Estimated by a model fitted to DFT

| Formula | Space group | Case | Method | Result |
|---|---|---|---|---|
| α-quartz O2Si | P3221 | complex formed by a B-on-Si substitution and an O interstitial (B_Si–O_i) | ML-estimated hybrid DFT (HSE06) | binding energy Eb (B_Si^× + O_i^• ⇌ (B_Si-O_i)^•, > 0 is attractive) 2.11 eV |
| monoclinic HfO2 | P21/c | Sc on Hf's site next to Si on Hf's site | ML-predicted hybrid DFT (HSE06) | binding energy Eb (Sc_Hf^• + Si_Hf^• ⇌ (Sc_Hf-Si_Hf)^••, > 0 is attractive) 0.48 eV |
| alpha-Al2O3 | R-3c | Fe on Al's site next to Ti on Al's site | ML-predicted hybrid DFT (HSE06) | binding energy Eb (Fe_Al′ + Ti_Al′ ⇌ (Fe_Al-Ti_Al)′′, > 0 is attractive) -0.17 eV |
| wurtzite GaN | P63mc | complex formed by a Nb-on-Ga substitution and an Y-on-Ga substitution (Nb_Ga–Y_Ga) | estimated hybrid DFT (HSE06) | binding energy Eb (n-type limit, EF = Ec, > 0 is attractive) 0.21 eV |
| B4 OZn | - | complex formed by a Be-on-Zn substitution and a Nb-on-Zn substitution (Be_Zn–Nb_Zn) | surrogate hybrid DFT (HSE06) | binding energy Eb (EF = Ev + Eg/2, > 0 is attractive) 0.2 eV |
| wurtzite AlN | - | complex formed by a Fe-on-Al substitution and an interstitial Na atom (Fe_Al–Na_i) | ML-hybrid DFT (HSE06) | binding energy Eb (p-type limit, EF = Ev, > 0 is attractive) -0.25 eV |
| zinc-blende InP | - | complex formed by a Na-on-In substitution and an interstitial F atom (Na_In–F_i) | surrogate hybrid DFT (HSE06) | binding energy Eb (EF = Ev + Eg/2, > 0 is attractive) 0.54 eV |
| bixbyite In2O3 | - | complex formed by a Hf-on-In substitution and a Sn-on-In substitution (Hf_In–Sn_In) | ML-estimated hybrid DFT (HSE06) | binding energy Eb (EF = Ev + Eg/2, > 0 is attractive) -0.34 eV |
| cubic Sc2O3 | Ia-3 | Fe on Sc's site next to interstitial Cu | estimated hybrid DFT (HSE06) | binding energy Eb (Fe_Sc^• + Cu_i^•• ⇌ (Fe_Sc-Cu_i)^•••, > 0 is attractive) 0.04 eV |
| 4H-CSi | - | complex formed by a F-on-C substitution and a Ga-on-C substitution (F_C–Ga_C) | surrogate hybrid DFT (HSE06) | binding energy Eb (F_C^••• + Ga_C′ ⇌ (F_C-Ga_C)^••, > 0 is attractive) 2.07 eV |
| monoclinic ordered Hf0.5Zr0.5O2 | Pc | complex formed by a Ga-on-Zr substitution and a Ta-on-Zr substitution (Ga_Zr–Ta_Zr), an ordered alloy | surrogate hybrid DFT (HSE06) | binding energy Eb (Ga_Zr′ + Ta_Zr′′′ ⇌ (Ga_Zr-Ta_Zr)′′′′, > 0 is attractive) -0.19 eV |
| beta-Si3N4 | P63/m | Ga on Si's site next to interstitial O | ML-predicted hybrid DFT (HSE06) | binding energy Eb (Ga_Si^× + O_i^× ⇌ (Ga_Si-O_i)^×, > 0 is attractive) 0.49 eV |
| α-quartz GeO2 | P3121 | complex formed by a Ti-on-Ge substitution and a missing Ge atom (Ti_Ge–v_Ge) | ML-hybrid DFT (HSE06) | binding energy Eb (Ti_Ge^× + v_Ge^× ⇌ (Ti_Ge-v_Ge)^×, > 0 is attractive) 1.07 eV |
| zircon (O4SiZr) | - | complex formed by a Ga-on-Zr substitution and an Y-on-Zr substitution (Ga_Zr–Y_Zr) | estimated hybrid DFT (HSE06) | binding energy Eb (Ga_Zr^• + Y_Zr^× ⇌ (Ga_Zr-Y_Zr)^•, > 0 is attractive) 0.68 eV |
| C | Fd-3m | K on C's site next to Sn on C's site | ML-hybrid DFT (HSE06) | binding energy Eb (neutral defects, > 0 is attractive) 4.32 eV |
| monoclinic GaInO4Zn | P2/m | complex formed by a Be-on-Zn substitution and a missing Zn atom (Be_Zn–v_Zn), an ordered alloy | ML-estimated hybrid DFT (HSE06) | binding energy Eb (neutral defects, > 0 is attractive) 0.36 eV |